Machine-learning estimates, not calculations

estimated HSE06 gives an extra, interstitial potassium atom beside interstitial hydrogen in c-In2O3 an energy gain upon H_i(+1) + K_i(+1) → H_i–K_i(+2) of -0.19 eV.

ML-HSE06 predicts that Ge occupying one Ga site as a nearest neighbour of Be occupying one Ga site in zinc-blende GaAs (space group F-43m) has a binding energy with pair and constituents neutral of 1.62 eV.